Surrogate-model predictions

[estimated HSE06] cubic InP (F-43m), (S_P–Liᵢ) defect complex (remark: shallow levels aren't counted): transition level above valence band (+2/0) = 1.35 eV
[estimated r2SCAN] 3C-SiC (F-43m), vanadium diffusing interstitially, q=+3: migration barrier = 3.16 eV
[surrogate r2SCAN] corundum Al₂O₃ (R-3c), chromium diffusing interstitially, q=+1: migration barrier = 3.17 eV
[surrogate HSE06] monoclinic Ga₂O₃, (As_O–Ta_Ga) defect complex: binding energy (positive if they attract) (between neutral defects) = 1.85 eV
[ML-HSE06] wurtzite ZnO (P63mc), Mg on Zn's site next to Zr on Zn's site: binding energy (positive if they attract) (between neutral defects) = 0.02 eV
[estimated HSE06] rutile (TiO₂), (Br_O–Sc_Ti) defect complex: binding energy (positive if they attract) (Br_O(+1) + Sc_Ti(-1) → Br_O–Sc_Ti(0)) = 0.06 eV
[ML-HSE06] low quartz (SiO₂), (B_Si–Cᵢ) defect complex: binding energy (positive if they attract) (B_Si(-1) + C_i(+2) → B_Si–C_i(+1)) = 4.92 eV
[estimated HSE06] monoclinic HfO2 (P21/c), C on O's site next to interstitial Fe (remark: shallow levels aren't counted): transition level above valence band (-1/-2) = 4.45 eV
[ML-r2SCAN] Y3Al5O12 (Ia-3d), Fe migration by the interstitial mechanism, garnet, charge +1: migration barrier = 0.52 eV
[surrogate HSE06] wurtzite AlN, (Vac_N–Naᵢ) defect complex: binding energy (positive if they attract) (v_N(-1) + Na_i(+1) → v_N–Na_i(0)) = 2.04 eV
[ML-estimated HSE06] rutile SnO2 (P42/mnm), Hf on Sn's site next to interstitial Fe: binding energy (positive if they attract) (Hf_Sn(0) + Fe_i(+3) → Hf_Sn–Fe_i(+3)) = 0.28 eV
[estimated r2SCAN] bixbyite Y₂O₃ (Ia-3), phosphorus diffusing interstitially, q=+1: migration barrier = 1.42 eV